I-42d CuInTe2(110) on P-31m CaSb2O6(11-20) by ML-r2SCAN+rVV10 (remark: this method failed a lab check) => work of separation 0.90 J/m²